At the ML-r²SCAN+rVV10 with HSE06 band edges level, Be on In's site in In7AlP8 (space group F-43m) (remark: further charges may be stable) shows a charge-state transition level (0/-) referenced to the VBM of 0.03 eV.

At the ML-HSE level, In substituting for La (In(La)) in rhombohedral LaOF (space group R-3m, No. 166) (remark: further charges may be stable) shows a charge-state transition level (0/-) referenced to the VBM of 4.48 eV.

At the ML-r²SCAN with HSE06 band edges level, Ge substituting for Cu (Ge(Cu)) in cubic YCu3O6 (space group Fm-3m, No. 225) (remark: further charges may be stable) shows a charge-state transition level (0/-) referenced to the VBM of 1.60 eV.

According to ML-r²SCAN with HSE06 band edges, a N antisite on the Ca site (N(Ca)) in tetragonal Sr3Ca4VCu2N7 (space group P4/ncc, No. 130) (remark: further charges may be stable) has a charge-state transition level (0/-) referenced to the VBM of 0.90 eV.

At the ML-r²SCAN with HSE06 band edges level, As on Si's site in Li4CdSi2S7 (space group Cc) (remark: further charges may be stable) shows a charge-state transition level (0/-) referenced to the VBM of 2.34 eV.

At the ML-r²SCAN+rVV10 with HSE06 band edges level, Al substituting for Si (Al(Si)) in monoclinic Ag2CdSiSe3S (space group Cm, No. 8) (remark: further charges may be stable) shows a charge-state transition level (0/-) referenced to the VBM of 0.09 eV.

At the ML-r²SCAN+rVV10 with HSE06 band edges level, Mg substituting for In (Mg(In)) in orthorhombic ScInS3 (space group Cmc2_1, No. 36) (remark: further charges may be stable) shows a charge-state transition level (0/-) referenced to the VBM of 0.21 eV.

According to ML-DD-RSH-CAM, In substituting for Al (In(Al)) in monoclinic Al2S3 (space group Cc, No. 9) (remark: further charges may be stable) has a charge-state transition level (0/-) referenced to the VBM of 3.51 eV.